Approximate values: calculated results with some random noise added.

The approximate r2SCAN value of the shift of the band offsets (Si less Si0.75Ge0.25) for Sn in place of Ge or Si at the interface of Si on Si0.75Ge0.25(001) (1.66×10¹⁴ per cm²) (remark: the alloy is an ordered stand-in) is about -0.01 eV.
In the approximate r2SCAN description of Tl_Ge or Tl_Si at the Si0.5Ge0.5/Si(001) interface (impurity sheet density 1.69×10¹⁴ cm⁻²) (remark: the alloy is an ordered stand-in), the partition energy (inside Si0.5Ge0.5 less inside Si) is about -0.3 eV.
Based on approximate r2SCAN+rVV10 with HSE06 band edges, the valence offset (film less substrate) for CaTe(100)/Ta2O5(111) is estimated at about 3.22 eV.
Density functional theory with approximate r2SCAN puts the segregation energy (from the interior of In0.5Al0.5P) for Si in place of Al, Ga or In at the interface of In0.5Al0.5P on In0.5Ga0.5P(001) (0.78×10¹⁴ per cm²) at -0.05 eV.
Turning to interfacial Sc occupying Al or Ga lattice sites in the AlN/GaN(0001) heterostructure (impurity sheet density 2.85×10¹⁴ cm⁻²), the approximate r2SCAN segregation energy (from the interior of GaN) amounts to about -0.08 eV.
Note that the approximate HSE06 metastable transition level below conduction band (+1/0) for the complex formed by substitutional Zr on the Y site and an O interstitial in cubic yttrium oxide is about 3.4 eV.
Result for the AlAs/GaAs(001) heterojunction with an interfacial H interstitial (impurity sheet density 1.56×10¹⁴ cm⁻²) (remark: a nearly equal site gives another shift), approximate HSE06 level, partition energy (inside AlAs less inside GaAs): about -0.09 eV.
Going by approximate r2SCAN, the segregation energy (from the interior of Si) for O as an interstitial at the interface of Si0.5Ge0.5 on Si(110) (0.6×10¹⁴ per cm²) (remark: the alloy is an ordered stand-in) should be -0.18 eV.
